A fitted model's guesses for known or invented materials:

We ran ML-DFT-r2SCAN on SrCuZnGe2 in I-4m2 and found that its spectral width of the hyperbolic regime is 0.00 eV.
When Pd6ZnSb in P4/mmm is calculated with ML-DFT-r2SCAN, the spectral width of the hyperbolic regime is 0.00 eV.
When La3Rh2Zn7 in Cmmm is calculated with ML-DFT-r2SCAN, the spectral width of the hyperbolic regime is 0.00 eV.
We ran ML-DFT-r2SCAN on NbNi$_5$Ga$_4$ in No. 123 and found that its spectral width of the hyperbolic regime is 0.00 eV.